Estimated by a model fitted to DFT

formula & functional & remark & work of separation [J/m²] \\
\hline
cubic Nb$_3$Pt(110) with a CsCl-type NdHg(110) overlayer & surrogate r²SCAN+rVV10 & - & 2.96 \\
P63/mmc Ru(10-10) on P4/nbm BaAl2Te4(100) & surrogate r²SCAN+rVV10 & this method failed a lab check: work of separation & 2.13 \\
orthorhombic Co$_2$Si(001) with a β-WP$_2$(021) overlayer & surrogate r²SCAN+rVV10 & - & 3.29 \\
Th3P4-type Th$_3$Sb$_4$(110) with a tetragonal TaTe$_4$(110) overlayer & surrogate r²SCAN+rVV10 & this method failed a lab check: work of separation & 0.88 \\
hexagonal TaS$_2$(0001) with a TaN(10$\bar{1}$1) [P$\bar{6}$m2] overlayer & surrogate r²SCAN+rVV10 & - & 2.87 \\
monoclinic Lu$_2$WO$_6$(100) with a fcc Ag(111) overlayer & surrogate r²SCAN+rVV10 & this method failed a lab check: work of separation & 0.79 \\
cubic ZnSe(110) with a cubic InSb(110) overlayer & surrogate r²SCAN+rVV10 & - & 0.36 \\
PdSi(011) covered by Cu(001) & surrogate r²SCAN+rVV10 & this method has passed no lab check, and failed one on pairs that react & 2.8 \\